These calculated values have been blurred a little, so none is exact

Within approximate HSE, the B-vacancy pair (B(C)–V(Si)) in 4H-silicon carbide (remark: B_C–v_Si can rearrange into a lower defect; v_Si can rearrange into a lower defect) is found to have a binding energy E_b for (B(C)–V(Si)) (q = +3) from B(C) (q = +1) + V(Si) (q = 0) + 2 h⁺ (positive = bound) of 2.2 eV. Within approximate HSE, the vacancy-vacancy pair (V(O)–V(O)) in monoclinic hafnium dioxide is found to have a binding energy E_b for neutral defects (positive = bound) of 0.43 eV. Within approximate HSE, the P-Sb pair (P(Si)–Sb(Si)) in silicon-I is found to have a binding energy E_b for (P(Si)–Sb(Si)) (q = +2) from P(Si) (q = +1) + Sb(Si) (q = +1) (positive = bound) of -0.71 eV. Within approximate HSE, the Mn-Sn pair (Mn(Ga)–Sn(Ga)) in hexagonal gallium(III) nitride is found to have a binding energy E_b for (Mn(Ga)–Sn(Ga)) (q = +2) from Mn(Ga) (q = +1) + Sn(Ga) (q = +1) (positive = bound) of -0.37 eV.